Machine-learning estimates for materials that may not exist (not first-principles results)

Task: estimate the ML-r2SCAN+rVV10 result for amorphous germanium-tellurium (60 at.% Ge and 40 at.% Te) (remark: a learned potential made the glass).
Answer: density (d) 5.5 g/cm^3

Q: What does ML-r2SCAN+rVV10 give for a-Hf0.68W0.32Ox (remark: a learned potential made the glass)?
A: The density (d) is 7.8 g/cm^3.